formula; theory; remark; electron barrier [eV]
Al(111)/orthorhombic SrZrO₃(010) interface; ML-r2SCAN+rVV10 with HSE06 band edges; this method failed a lab check; 1.1
PdAs₂(110)/SiS₂(010) interface; ML-r2SCAN+rVV10 with HSE06 band edges; this method failed a lab check; 1.4
PtSb(101̄0)/Dy₂O₃(110) interface; ML-r2SCAN+rVV10 with HSE06 band edges; "this method failed a lab check; 4f levels left out"; 2.4
PdCoO₂(011̄2)/InTaO₄(010) interface; ML-r2SCAN+rVV10 with HSE06 band edges; this method failed a lab check; 2.2
YSe(100)/BaZnO₂(101̄0) interface; ML-r2SCAN+rVV10 with HSE06 band edges; this method failed a lab check; 0.4
P21/c MoO2(100) on P63/mmc Zr2N2S(0001); ML-r2SCAN+rVV10 with HSE06 band edges; this method failed a lab check; 0.1
WN(0001)/SrN₂O₆(100) interface; ML-r2SCAN+rVV10 with HSE06 band edges; this method failed a lab check; 1.4
YAg(100)/In₄Se₃(010) interface; ML-r2SCAN+rVV10 with HSE06 band edges; this method failed a lab check; 0.0
Co₂AlSi₂(112̄0)/RbCaF₃(100) interface; ML-r2SCAN+rVV10 with HSE06 band edges; this method failed a lab check; 3.5
Mo₃B₂(100)/SrWO₄(112) interface; ML-r2SCAN+rVV10 with HSE06 band edges; this method failed a lab check; 1.2
K(111)/BaO₂(110) interface; ML-r2SCAN+rVV10 with HSE06 band edges; this method failed a lab check; 0.5
AuZn(110)/GaS(0001) interface; ML-r2SCAN+rVV10 with HSE06 band edges; this method failed a lab check; 0.7
CuSe₂(001)/NaBiO₃(0001) interface; ML-r2SCAN+rVV10 with HSE06 band edges; this method failed a lab check; 0.2
Ni₂Si(101)/BeS(110) interface; ML-r2SCAN+rVV10 with HSE06 band edges; this method failed a lab check; 1.7
Pm-3m LaCd(100) on C2221 Y3TaO7(010); ML-r2SCAN+rVV10 with HSE06 band edges; this method failed a lab check; 0.4
Co₂MnGe(111)/Te₂O₅(001) interface; ML-r2SCAN+rVV10 with HSE06 band edges; this method failed a lab check; 0.7